Surrogate-model predictions

2H-AlN, Re_Al-Sn_Al pair by estimated HSE06 -> binding energy with the Fermi level at the conduction band's bottom 0.31 eV
hafnon (HfSiO4), complex of a single N atom replacing O and Ta on the Hf sublattice at nearest-neighbour separation by ML-predicted HSE06 -> binding energy, neutral complex from neutral partners 3.3 eV
m-HfO2, first-neighbour pair formed by interstitial N and an extra N atom between lattice sites by ML-estimated HSE06 -> binding energy associated with N_i(-3) + N_i(-3) → N_i–N_i(-6) -1.05 eV
rhombohedral LaAlO3 in R-3c, W on Al's site next to interstitial Cu by ML-predicted HSE06 -> binding energy of the complex formed via W_Al(+2) + Cu_i(+1) → W_Al–Cu_i(+3) 0.07 eV
Ge-I, single Mn interstitial as a nearest neighbour of the Te-on-Ge substitution by ML-predicted HSE06 -> binding energy (positive if they attract) (between neutral defects) 0.48 eV
3C-SiC in F-43m, Ga on the C sublattice and a single B atom replacing Si on neighbouring sites by estimated HSE06 -> binding energy (positive if they attract) (Fermi level at the conduction band's bottom) 0.29 eV
β-Si3N4, Sn substituting for Si immediately neighbouring H at an interstitial site by ML-estimated HSE06 -> neutral binding energy 0.37 eV
cubic diamond (C), nearest-neighbour pair of P on the C sublattice and one Ag atom in place of a host C atom by ML-HSE06 -> binding energy of the pair in charge state +1 0.71 eV
α-Al2O3, Ca on Al's site next to Fe on Al's site by ML-HSE06 -> binding energy (positive if they attract) (Ca_Al(-1) + Fe_Al(+1) → Ca_Al–Fe_Al(0)) 0.89 eV
wurtzite GaN, interstitial Ni atom directly beside one B atom in place of a host Ga atom by estimated HSE06 -> pair binding energy at total charge 0 0.75 eV
rutile GeO2 in P42/mnm, nearest-neighbor pair of tungsten at a germanium site and boron in place of one germanium atom by ML-HSE06 -> reaction energy gain for B_Ge(-1) + W_Ge(0) → B_Ge–W_Ge(-1) 0.35 eV
zinc-blende InP, F_i interstitial next to an extra, interstitial Fe atom by ML-predicted HSE06 -> neutral-state association energy 1.38 eV
In0.5Ga0.5As, with In and Ga in alternate (001) planes (the real alloy is mostly random), O_As-Zr_In pair by estimated HSE06 -> energy gain upon O_As(+1) + Zr_In(+1) + 2 e⁻ → O_As–Zr_In(0) 0.28 eV
bixbyite In2O3, As in place of one In atom next to a La atom occupying an In site by ML-HSE06 -> binding energy (positive if they attract) (Fermi level at the conduction band's bottom) 0.4 eV
zinc-blende GaP, antimony replacing a gallium atom beside chlorine in place of one phosphorus atom by estimated HSE06 -> binding energy (positive if they attract) (Cl_P(+2) + Sb_Ga(0) → Cl_P–Sb_Ga(+2)) 0.92 eV
α-quartz SiO2, Al_Si-Cr_i complex by estimated HSE06 -> energy gain upon Al_Si(-1) + Cr_i(0) → Al_Si–Cr_i(-1) 0.33 eV